Machine-learning estimates, not calculations

{"formula": "α-quartz SiO2", "case": "Te_O substitutional defect adjacent to a single F interstitial", "xc": "ML-predicted HSE06", "remark": "shallow levels aren't counted", "transition level below conduction band (0/-1) [eV]": 4.21}
{"formula": "β-Ga2O3", "case": "interstitial Ga next to interstitial Mn", "xc": "surrogate HSE06", "remark": "shallow levels aren't counted", "E_C − ε(+4/+3) [eV]": 1.73}
{"formula": "zircon-type HfSiO4", "case": "interstitial K atom next to the N_O substitutional defect", "xc": "ML-estimated HSE06", "complex binding energy for total charge +1 [eV]": 0.23}
{"formula": "monoclinic ZrO2", "case": "Ba_Zr-In_Zr complex", "xc": "surrogate HSE06", "binding energy (positive if they attract) (Fermi level at mid-gap) [eV]": -0.1}
{"formula": "wurtzite GaN", "case": "Be_Ga-Sr_Ga complex", "xc": "ML-HSE06", "equilibrium binding energy at the valence band's top [eV]": 1.4}
{"formula": "zinc-blende GaSb", "case": "complex of a Zr_Ga substitution and interstitial C", "xc": "estimated HSE06", "binding energy of the complex formed via Zr_Ga(+1) + C_i(-2) → Zr_Ga–C_i(-1) [eV]": 1}
{"formula": "CuAu-type InGaAs2", "case": "Be on In's site next to interstitial N, an ordered alloy", "xc": "estimated HSE06", "binding energy of the pair in charge state 0 [eV]": 1}
{"formula": "ZnTe", "sg": "F-43m", "case": "Sc_Zn with a neighbouring V_Zn [-1], zinc-blende", "xc": "ML-r2SCAN", "migration barrier [eV]": 1.34}